# Predictions of a model fitted to DFT for materials that may not exist

Task: estimate the ML-r2SCAN+rVV10 result for the tetragonal PbTiO₃(100)/CoSi₂(111) interface (remark: this method failed a lab check).
Answer: work per unit area to separate the interface into two free surfaces 1.6 J m-2

Q: What does ML-r2SCAN+rVV10 give for the TbZn(110)/hexagonal ZnS(10-10) [4H polytype] interface (remark: this method failed a lab check)?
A: The work per unit area to separate the interface into two free surfaces is 1.7 J m-2.

Task: estimate the ML-r2SCAN+rVV10 result for the PbSe(100)/MgSe₂(110) interface (remark: this method failed a lab check).
Answer: work per unit area to separate the interface into two free surfaces 0.5 J m-2

Q: What does ML-r2SCAN+rVV10 give for the TaON(100)/PdP₂O₆(010) interface (remark: this method failed a lab check)?
A: The work per unit area to separate the interface into two free surfaces is 0.9 J m-2.